Surrogate-model predictions

According to ML-r2SCAN+rVV10, a Mn5Ge3(10-10)/TiPtGe(110) junction (remark: this method failed a lab check: work of separation) has a work of separation of 2.93 J/m².

According to ML-r2SCAN+rVV10, a Hf5Ge3(10-10)/Mo2B(211) junction has a work of separation of 4.46 J/m².

At the ML-r2SCAN+rVV10 level, a film of Ni(111) on Sr-terminated SrHfO3(101) (remark: this method failed a lab check: a work of adhesion's change between two substrates) shows a work of separation of 1.43 J/m².

According to ML-r2SCAN+rVV10, an AgBr(100)/InP(100) junction has a work of separation of 1.06 J/m².

At the ML-r2SCAN+rVV10 level, Pnma CoB(001) on Pm-3m BaZrO3(100) (remark: this method failed a lab check: work of separation) shows a work of separation of 1.73 J/m².

According to ML-r2SCAN+rVV10, a film of Ti(0001) on MoSi2(001) (remark: this method has passed no lab check, and failed one on pairs that react) has a work of separation of 4.63 J/m².

At the ML-r2SCAN+rVV10 level, Pnnm RuSb2(110) on Cmcm KCuO2(010) shows a work of separation of 0.38 J/m².

At the ML-r2SCAN+rVV10 level, Fm-3m Ni(111) on P4/mbm Nb3B2(110) shows a work of separation of 4.73 J/m².

At the ML-r2SCAN+rVV10 level, a MgAg(100)/PtIn2(111) junction shows a work of separation of 1.62 J/m².

At the ML-r2SCAN+rVV10 level, a cubic TaN(100)/Fe3Si(110) junction shows a work of separation of 2.86 J/m².

According to ML-r2SCAN+rVV10, a Cs2PtC2(10-10)/LaTaO4(001) junction has a work of separation of 0.7 J/m².

According to ML-r2SCAN+rVV10, a ZrSiO4(100)/ScNiBi(110) junction has a work of separation of 1.75 J/m².

According to ML-r2SCAN+rVV10, a MgSc2S4(100)/RbI(100) junction has a work of separation of 0.36 J/m².

According to ML-r2SCAN+rVV10, a film of Li(110) on NbSi2(11−21) (remark: this method has passed no lab check, and failed one on pairs that react) has a work of separation of 2.16 J/m².

At the ML-r2SCAN+rVV10 level, an α-W(110)/LaH2(111) junction shows a work of separation of 2.48 J/m².

According to ML-r2SCAN+rVV10, an Ir3Si4(100)/CaH2(001) junction (remark: this method failed a lab check: work of separation) has a work of separation of 2.4 J/m².